{"formula": "Ca3La3Mo2Pd2 intermetallic", "sg": "P4/mmm", "xc": "ML-r²SCAN", "bulk elastic modulus [GPa]": 42.3}
{"formula": "SrMg2IrGa intermetallic", "sg": "P4/mmm", "case": "(115) face", "xc": "ML-RPBE", "RPBE adsorption energy of C [eV]": 2.65}
{"formula": "Na2CsPSe4", "sg": "I-42m", "case": "vacancy on the sodium sublattice (V(Na))", "xc": "ML-DD-RSH-CAM", "remark": "further charges may be stable", "ε(0/-) − E_v [eV]": 0.95}
{"formula": "Pb2NaB5O10", "sg": "P2_1/m", "xc": "ML-r²SCAN", "hole eff. mass [mₑ]": 3.09}
{"formula": "CaMg4Zn2 intermetallic", "sg": "Cmmm", "xc": "ML-r²SCAN", "G [GPa]": 19.1}
{"formula": "glassy Ga9Te39S52", "xc": "ML-r²SCAN+D3", "remark": "a learned potential made the glass", "E_form [eV per atom]": -0.11}
{"formula": "Ti2Fe3B4C3", "sg": "P6_3mc", "case": "(10-10) face", "xc": "ML-r²SCAN", "surface formation energy [J m⁻²]": 2.38}
{"formula": "silver manganese indium sulfide (AgMn2InS4)", "sg": "P2_1/c", "xc": "ML-HSE06 with spin-orbit coupling where it matters, averaged at 300 K, over all directions", "average effective mass of holes with the HSE06 hybrid functional [mₑ]": 2.02}